{"formula": "Hf4P2PbS", "sg": "No. 187", "xc": "ML-DFT-r2SCAN", "reflectance (450 nm) [%]": 46}
{"formula": "SrGaCoSe4 (strontium gallium cobalt selenide)", "sg": "No. 125", "case": "T = 300 K", "xc": "ML-DFT-r2SCAN", "median free path (heat carriers) [nm]": 21}